| crystal | theory | remark | result |
|---|---|---|---|
| amorphous Sn80In11Ta9 oxide | ML-r²SCAN | a learned potential made the glass | static dielectric constant 15.2 |
| amorphous Y60Si40 oxide | ML-r²SCAN | a learned potential made the glass | predicted gap with tail states 4.53 eV |
| GeAsS glass (atomic ratio Ge:As:S = 28:24:48) | ML-r²SCAN with HSE06's shift | a learned potential made the glass; this method failed a lab check | predicted Tauc gap 1.54 eV |
| In0.375Ga0.625As0.8125Sb0.1875/GaAs0.75Sb0.25 on InP(001) | ML-HSE06 with spin–orbit coupling | this method failed a lab check | electron barrier from the first layer into the second 0.19 eV |